{"formula": "Pb(AsH₄)₃", "sg": "Fm3̄c", "xc": "ML-r2SCAN", "mh* [m0]": 0.73}
{"formula": "GaSi2As", "sg": "Pmn21", "xc": "ML-r2SCAN", "B0 [GPa]": 83}